Learned estimates of DFT results for materials that may not exist (not calculations):

Ta (110) deposited on CaSnO3 (001) was studied in ML-r2SCAN+rVV10 with HSE06 band edges, where its electron barrier equals 0.2 eV.
Within ML-r2SCAN+rVV10, glassy B–O–N (42.5 at.% B, 44.8 at.% O and 12.6 at.% N) (remark: a learned potential made the glass) is found to have a Young's modulus of 55 GPa.
Within ML-HSE06, rhombohedral MnTiB2O6 (R-3, #148) is found to have an electronic permittivity of 4.0.
Within ML-r2SCAN, Ba3LaRuO6 (R-3c) is found to have a hole mass of 6 m_e.
the interface of Hg0.375Cd0.4375Mg0.1875S0.5625Se0.25Te0.1875 with In0.375Al0.625As0.9375P0.0625, (001) orientation, at the in-plane lattice constant of InP was studied in ML-HSE06 with spin–orbit coupling (remark: this method failed a lab check), where its hole barrier from the first layer into the second equals -0.3 eV.
Within ML-r2SCAN, the (010) orthorhombic C3H6MnN4O4 surface (Pca21, #29) is found to have an ionization energy of 4.9 eV.
the rock-salt TmN (100)/rhombohedral GeTe (11-20) heterojunction was studied in ML-r2SCAN+rVV10 with HSE06 band edges (remark: 4f levels left out), where its valence offset (film less substrate) equals -0.7 eV.
Cs2Na2Al2InRhO8 (P-1) was studied in ML-r2SCAN+rVV10, where its bulk modulus equals 78 GPa.
FeAlCrO4 (C2/c) was studied in ML-r2SCAN+U, where its shear modulus equals 83 GPa.
Within ML-HSE06 with spin–orbit coupling, In0.3125Ga0.6875As0.125Sb0.875/In0.5625Al0.4375As on InAs(001) (remark: this method failed a lab check) is found to have a hole barrier from the first layer into the second of 0.8 eV.
tetragonal intermetallic Ba2ZnCrHg2 (P-4m2, #115) was studied in ML-r2SCAN, where its bulk modulus equals 30 GPa.
Within ML-r2SCAN with HSE06 band edges, Hf2Cu on AlN(0001) (remark: this method failed a lab check) is found to have an electron barrier of 2.9 eV.
Within ML-r2SCAN with HSE06 band edges, C_P in triclinic Sr16BeZn7P16 (strontium beryllium zinc phosphide) (P1, #1) (Δμ at the growth limit of lowest defect ΔHf) (remark: further charges may be stable) is found to have a formation energy with Fermi level in mid gap of 2.7 eV.
orthorhombic In15Te3As6P7 (I212121, #24) was studied in ML-HSE06, where its predicted band gap equals 0.8 eV.
orthorhombic SrRaSO5 (Pnma, #62) was studied in ML-HSE06, where its predicted band gap equals 6.1 eV.
Within ML-r2SCAN, tetragonal intermetallic Ta2WAu (P4/nmm, #129) is found to have a shear modulus of 70 GPa.